## Li6ZrGaPd4 (P4/mmm)
ML-r2SCAN results
formation enthalpy: -0.43 eV/atom